| compound | theory | remark | result |
|---|---|---|---|
| YNi3 on Ga2AsSb(110) | ML-r2SCAN with HSE06 band edges | this method failed a lab check | φBn 0.00 eV |
| In0.1875Ga0.8125Sb/InAs on In0.625Al0.375As(001) | ML-HSE06+SOC | this method failed a lab check | ΔEv (In₀.₁₈₇₅Ga₀.₈₁₂₅Sb relative to InAs) 0.77 eV |